Machine-learning estimates for materials that may not exist (not calculations)

Compound, Space group, Method, "Minimum principal-axis bare plasma energy ħω_p,min [eV]"
AlIrCoHf, I-4m2, ML-r2SCAN, 1.94